Machine-learning estimates, not calculations

| Crystal | Theory | Work of separation [J/m2] |
|---|---|---|
| Pnma Pt2Ge3(100) on P63/mmc Mg(10-11) | estimated r2SCAN+rVV10 | 2.31 |
| P42/mnm Bi2MgO6(110) on Pm-3m TlBr(110) | estimated r2SCAN+rVV10 | 0.78 |